Neural-network predictions (not simulated directly).

1. tetragonal KGdS2 in #141: ML-hybrid DFT (HSE06) estimated band gap 3.23 eV
2. Hf5Sn3 on Ga2AsP(110): ML-DFT (r2SCAN) interface energy 0.02 J/m²